Estimates for ideal, clean interfaces

## barium peroxide (001) [I4/mmm] on a TiPtGe(100) [F-43m] substrate
ML-predicted r2SCAN+rVV10 results
work of separation: 0.9 J/m²

## Fm-3m Ag(111) on Fm-3m Co2MnSi(111)
ML-predicted r2SCAN+rVV10 results
work of separation: 2.7 J/m²

## V3Sn(100) [Pm-3n] on a copper niobium sulfide (100) [P-43m] substrate
ML-predicted r2SCAN+rVV10 results
remark: this method failed a lab check: work of separation
work of separation: 1.8 J/m²

## tantalum dioxide (100) [P4_2/mnm] on a nickel carbide (01-12) [R-3c] substrate
ML-predicted r2SCAN+rVV10 results
work of separation: 1.7 J/m²

## niobium(110) [Im-3m] on a ZrPtGe(001) [Pnma] substrate
ML-predicted r2SCAN+rVV10 results
work of separation: 3.9 J/m²

## Ru(0001) on Mo2C(101) (ζ-Fe2N structure)
ML-predicted r2SCAN+rVV10 results
remark: this method has passed no lab check, and failed one on pairs that react
work of separation: 4.6 J/m²

## TmAu(100) [Pm-3m] on a cobalt monogermanide (001) [C2/m] substrate
ML-predicted r2SCAN+rVV10 results
work of separation: 3.6 J/m²

## AlGaAs2(100) [P-4m2] [zincblende (110)] on a molybdenum trioxide (100) [Pnma] substrate
ML-predicted r2SCAN+rVV10 results
work of separation: 1.2 J/m²

## chromium(111) [Im-3m] on a boron nitride (0001) [P6_3/mmc] substrate
ML-predicted r2SCAN+rVV10 results
remark: this method failed a lab check: work of separation
work of separation: 0.1 J/m²

## Cu2SnTe3(010) [Imm2] on a Pt6Si5(001) [P2_1/m] substrate
ML-predicted r2SCAN+rVV10 results
work of separation: 1.5 J/m²

## CoPt(001) [P4/mmm] on a V2GaC(10-10) [P6_3/mmc] substrate
ML-predicted r2SCAN+rVV10 results
work of separation: 3 J/m²

## AlTi4N3(0001) [P6_3/mmc] on a rubidium hexachloroplatinate (111) [Fm-3m] substrate
ML-predicted r2SCAN+rVV10 results
remark: this method failed a lab check: work of separation
work of separation: 1.9 J/m²

## OsAl2(001) [I4/mmm] on a calcium iodide (0001) [P-3m1] substrate
ML-predicted r2SCAN+rVV10 results
work of separation: 0.2 J/m²

## cesium(110) [Im-3m] on a LuIr2(110) [Fd-3m] substrate
ML-predicted r2SCAN+rVV10 results
work of separation: 1.2 J/m²

## tungsten mononitride (10-12) [P-6m2] on a Pm(0001) [P6_3/mmc] substrate
ML-predicted r2SCAN+rVV10 results
work of separation: 3.5 J/m²

## Ir4Si5(10-1) [P2_1/m] on a magnesium chloride (0001) [P-3m1] substrate
ML-predicted r2SCAN+rVV10 results
remark: this method failed a lab check: work of separation
work of separation: 0.2 J/m²

## Nb(110) on YOF(0001) (rhombohedral oxyfluoride structure)
ML-predicted r2SCAN+rVV10 results
remark: this method failed a lab check: a work of adhesion's change between two substrates
work of separation: 0.6 J/m²

## tin(100) [I4_1/amd] on a FeAl6(100) [Cmcm] substrate
ML-predicted r2SCAN+rVV10 results
work of separation: 1.3 J/m²

## ScAuSn(100) [F-43m] on a ruthenium diarsenide (101) [Pnnm] substrate
ML-predicted r2SCAN+rVV10 results
work of separation: 2.3 J/m²

## Pm-3m BaNbO3(100) on Pm-3m VIr3(100)
ML-predicted r2SCAN+rVV10 results
work of separation: 3.1 J/m²

## thulium oxysulfide (01-11) [P-3m1] on a germanium dioxide (100) [P4_2/mnm] substrate
ML-predicted r2SCAN+rVV10 results
work of separation: 0.8 J/m²

## nickel(001)/strontium molybdate (001) (scheelite type)
ML-predicted r2SCAN+rVV10 results
remark: this method failed a lab check: a work of adhesion's change between two substrates
work of separation: 1.2 J/m²

## LiTl(110) [Pm-3m] on an argon(111) [Fm-3m] substrate
ML-predicted r2SCAN+rVV10 results
remark: this method failed a lab check: work of separation
work of separation: 0.1 J/m²

## PZT 50/50 (110) [I4mm] [perovskite (100)] on a Sr3Sn2O7(100) [Cmcm] substrate
ML-predicted r2SCAN+rVV10 results
work of separation: 2.8 J/m²